Predictions of a model fitted to DFT for materials that may not exist (not simulated directly)

Calculations on BaCuZnAg2 (space group I-4m2) with ML-r2SCAN yield an ωp,min of 4.26 eV. With ML-r2SCAN, we obtain for Ta3Ga2As (space group P4132) a crystal binding energy relative to isolated atoms of 5.75 eV/atom. Calculations on Ti₃Pd (space group Cmcm, #63) with ML-r2SCAN yield a solar absorptance αs (opaque) of 38.9 %. Calculations on Ca₂Ir₂Ge (space group Fdd2, #43) with ML-r2SCAN yield a Debye sound velocity vD of 2.39 km s⁻¹. With ML-r2SCAN, we obtain for BaLaCu₂Al₂ (space group P3̄m1, #164) a hyperbolic bandwidth of 0.000 eV. With ML-HSE06, we obtain for the (101) surface of BiAgTiO4 (space group P4/nmm) (from the bulk band edges) an electron affinity χ of 3.25 eV. With ML-r2SCAN shifted to the HSE06 gap, we obtain for Sr₂InCu₂NbO₈ (space group I4/mcm, #140) a predicted offset of the absorption onset above the band gap of 0.476 eV. With ML-r2SCAN+rVV10, we obtain for Cs₃Cu₂H₅ (space group Pnma, #62) an energy separation ΔE to the next valence band of 0.000 eV. Calculations on Y₂GeO₄(CO₃) (space group P1̄, #2) with ML-r2SCAN yield a refractive index of 1.84. With ML-r2SCAN+U+rVV10 shifted to the HSE06 gap, we obtain for AgTlMnCl₄ (space group P2₁/m, #11) a real refractive index (589 nm) of 1.97. Calculations on Gd₄Mn₂Fe₂Se₃O₆ (space group P4̄m2, #115) with ML-r2SCAN yield a formation enthalpy with spin-orbit coupling of -2.44 eV/atom. Calculations on Ga₂ZrFe₉ (space group R3̄m, #166) with ML-r2SCAN yield a current spin polarisation P of 57 %. With ML-r2SCAN+rVV10 with HSE06 band edges, we obtain for triclinic Ca₂V₂O₇ (001) on InSe (0001) [P6̄m2] a conduction-band offset (Ca₂V₂O₇ minus InSe) of 1.20 eV. Calculations on YInO3 (space group P63cm) with ML-r2SCAN yield an electron polaron mass of 0.52 m_e. With ML-r2SCAN+rVV10 with HSE06 band edges, we obtain for rhombohedral GeSb₂Te₄ (0001) contacted by hexagonal Co (0001) (remark: this method failed a lab check) a φBp of 0.37 eV. Calculations on Cs₃Np₂Br₉ (space group P3̄m1, #164) with ML-r2SCAN+rVV10 yield an energy offset ΔE to the next same-spin valence band of 0.008 eV.